# Neural-network predictions for possibly hypothetical materials (not simulated directly)

Within ML-HSE06+SOC, the AlAs1−xPx (x = 0.8125)/In0.125Ga0.875As0.5625P0.4375 heterojunction, (001) orientation, at the in-plane lattice constant of GaAs (remark: this method failed a lab check) is found to have a band offset VBM(AlAs0.1875P0.8125) − VBM(In0.125Ga0.875As0.5625P0.4375) of -0.7 eV.

Within ML-HSE06+SOC, the InxAl1−xN (x = 0.125)/MgxZn1−xO (x = 0.125) heterojunction, (0001) orientation, at the in-plane lattice constant of In0.1875Ga0.8125N (remark: this method failed a lab check) is found to have a band offset VBM(In0.125Al0.875N) − VBM(Mg0.125Zn0.875O) of -0.3 eV.

the In0.1875Ga0.8125As0.3125Sb0.6875/InAs1−xSbx (x = 0.0625) heterojunction, (110) orientation, at the in-plane lattice constant of InAs was studied in ML-HSE06+SOC (remark: this method failed a lab check), where its band offset VBM(In0.1875Ga0.8125As0.3125Sb0.6875) − VBM(InAs0.9375Sb0.0625) equals 0.4 eV.

the InxGa1−xAs (x = 0.8125)/InAs1−xPx (x = 0.75) heterojunction, (001) orientation, at the in-plane lattice constant of InAs was studied in ML-HSE06+SOC (remark: this method failed a lab check), where its band offset VBM(In0.8125Ga0.1875As) − VBM(InAs0.25P0.75) equals 0.2 eV.

Within ML-HSE06+SOC, the InxGa1−xAs (x = 0.875)/In0.25Al0.125Ga0.625As heterojunction, (001) orientation, at the in-plane lattice constant of GaAs (remark: this method failed a lab check) is found to have a band offset VBM(In0.875Ga0.125As) − VBM(In0.25Al0.125Ga0.625As) of 0.3 eV.

Within ML-HSE06+SOC, the InxAl1−xAs (x = 0.8125)/AlxGa1−xSb (x = 0.375) heterojunction, (001) orientation, at the in-plane lattice constant of InAs0.625Sb0.375 (remark: this method failed a lab check) is found to have a band offset VBM(In0.8125Al0.1875As) − VBM(Al0.375Ga0.625Sb) of -0.4 eV.

Within ML-HSE06+SOC, the InxAl1−xAs (x = 0.4375)/In0.375Al0.125Ga0.5As heterojunction, (001) orientation, at the in-plane lattice constant of InAs (remark: this method failed a lab check) is found to have a band offset VBM(In0.4375Al0.5625As) − VBM(In0.375Al0.125Ga0.5As) of -0.3 eV.

In0.375Al0.625P/Cd0.6875Mg0.3125S0.75Te0.25 on GaAs(001) was studied in ML-HSE06+SOC (remark: this method failed a lab check), where its band offset VBM(In0.375Al0.625P) − VBM(Cd0.6875Mg0.3125S0.75Te0.25) equals 0.0 eV.

Within ML-HSE06+SOC, the GaSb/MgSe1−xTex (x = 0.75) heterojunction, (001) orientation, at the in-plane lattice constant of CdTe (remark: this method failed a lab check) is found to have a band offset VBM(GaSb) − VBM(MgSe0.25Te0.75) of 1.6 eV.

the InxGa1−xP (x = 0.3125)/AlxGa1−xSb (x = 0.5625) heterojunction, (001) orientation, at the in-plane lattice constant of GaSb was studied in ML-HSE06+SOC (remark: this method failed a lab check), where its band offset VBM(In0.3125Ga0.6875P) − VBM(Al0.5625Ga0.4375Sb) equals -0.3 eV.

the In0.625Ga0.375As0.0625P0.9375/AlAs1−xPx (x = 0.0625) heterojunction, (001) orientation, at the in-plane lattice constant of GaAs was studied in ML-HSE06+SOC (remark: this method failed a lab check), where its band offset VBM(In0.625Ga0.375As0.0625P0.9375) − VBM(AlAs0.9375P0.0625) equals 0.2 eV.

Within ML-HSE06+SOC, In0.5625Ga0.4375Sb/In0.3125Ga0.6875As0.625Sb0.375 on InAs(001) (remark: this method failed a lab check) is found to have a band offset VBM(In0.5625Ga0.4375Sb) − VBM(In0.3125Ga0.6875As0.625Sb0.375) of 0.4 eV.

the InP/In0.625Al0.375As0.5625Sb0.4375 heterojunction, (001) orientation, at the in-plane lattice constant of InAs was studied in ML-HSE06+SOC (remark: this method failed a lab check), where its band offset VBM(InP) − VBM(In0.625Al0.375As0.5625Sb0.4375) equals -0.5 eV.

In0.75Ga0.25As/In0.75Al0.25As on In0.3Ga0.7As(001) was studied in ML-HSE06+SOC (remark: this method failed a lab check), where its band offset VBM(In0.75Ga0.25As) − VBM(In0.75Al0.25As) equals 0.1 eV.

the GaP/GaAs1−xPx (x = 0.4375) heterojunction, (110) orientation, at the in-plane lattice constant of InP was studied in ML-HSE06+SOC (remark: this method failed a lab check), where its band offset VBM(GaP) − VBM(GaAs0.5625P0.4375) equals -0.2 eV.

Within ML-HSE06+SOC, the AlSb/In0.0625Al0.8125Ga0.125As0.1875Sb0.8125 heterojunction, (001) orientation, at the in-plane lattice constant of In0.75Al0.25As (remark: this method failed a lab check) is found to have a band offset VBM(AlSb) − VBM(In0.0625Al0.8125Ga0.125As0.1875Sb0.8125) of 0.0 eV.